Output of a DFT surrogate:

Crystal	Symmetry	Theory	Result
Sr2Ir3P4	Fmmm	ML-r2SCAN	DOS at the Fermi level 0.543 per eV per atom
BaIn2F8	C2	ML-r²SCAN shifted to the HSE06 gap	linear absorption coefficient (direct transitions, 589 nm) 0.0 per μm
Zr4Ru2C	Fd-3m, cubic	ML-r2SCAN	density of states at the Fermi energy 0.576 per eV per atom
Mn3Al2Cu12Sn4Po3	P4/mmm, tetragonal	ML-r2SCAN	P(EF) -1 %